These calculated values have been blurred a little, so none is exact

compound, symmetry, system, theory, remark, result
HfZrO4, Pc, "Al atom occupying a Zr site next to a Si_Hf substitution, an ordered alloy", approximate HSE06, -, "binding energy, neutral complex from neutral partners 0.48 eV"
monoclinic HfO2, -, N_O-Ta_Hf pair, approximate HSE06, the host may rearrange around N_O–Ta_Hf(+5), pair binding energy at total charge +5 -0.74 eV
α-quartz SiO2, P3221, F-on-O substitution next to a vacancy left by a missing Si atom, approximate HSE06, -, complex binding energy with E_F at mid-gap 4.76 eV
sapphire (Al2O3), -, Hf occupying one Al site directly beside the F-on-O substitution, approximate HSE06, -, thermodynamic 0/-1 level above the valence band 6.98 eV
InGaZnO4, P2/m, "F on O's site next to Sn on Ga's site, an ordered alloy", approximate HSE06, -, neutral binding energy -0.3 eV
zinc-blende SiC, -, Al occupying one Si site paired with substitutional Al on the Si site at nearest-neighbour distance, approximate HSE06, -, pair binding energy (Al_Si(-1) + Al_Si(-1) → Al_Si–Al_Si(-2)) -0.36 eV
wurtzite GaN, -, B on Ga's site next to a vacancy of Ga, approximate HSE06, B_Ga–v_Ga can rearrange into a lower defect, position of the -2/-3 level above the VBM 2.63 eV
wurtzite AlN, P63mc, Sc_Al substitutional defect with the Sc_Al substitutional defect as its nearest neighbour, approximate HSE06, -, ε(0/-1) − E_V 5.05 eV
zinc-blende ZnSe, -, substitutional indium on the zinc sublattice paired with a missing selenium atom, approximate HSE06, -, binding energy (positive if they attract) (In_Zn(+1) + v_Se(0) + 2 e⁻ → In_Zn–v_Se(-1)) 1.76 eV
rhombohedral LaAlO3, -, He_i [0], approximate r2SCAN, -, hopping barrier for long-range diffusion (in all three dimensions) 0.47 eV
silicon, -, bismuth in place of one silicon atom paired with phosphorus at a silicon site, approximate HSE06, -, fixed-charge binding energy for Bi_Si(+1) + P_Si(+1) → Bi_Si–P_Si(+2) -0.33 eV
β-Ga2O3, -, Fe on Ga's site next to Li on Ga's site, approximate HSE06, -, binding energy of the +1 complex -0.08 eV
InGaAs2, P-4m2, "Pt_int carrying total charge +1, ordered zinc-blende, unpaired electrons: 1", approximate HSE06, "The search reached its limit of time before it had tried every likely hop, so a lower path is likelier than usual", migration barrier (at least along [1 -1 0]) 0.29 eV
baddeleyite (ZrO2), -, nearest-neighbour pair of an extra H atom between lattice sites and one Nb atom in place of a host Zr atom, approximate HSE06, -, transition level above valence band (+2/+1) 3.43 eV
Si3N4, P63/m, "Hf migration by the interstitial mechanism, β-phase, charge +2, unpaired electrons: 2", approximate HSE06, -, migration barrier (along [0 0 1]) 0.6 eV
wurtzite ZnO, -, "+2 state of Ni_int, unpaired electrons: 2", approximate r2SCAN, -, hopping barrier for long-range diffusion (within the (0 0 1) plane) 1.24 eV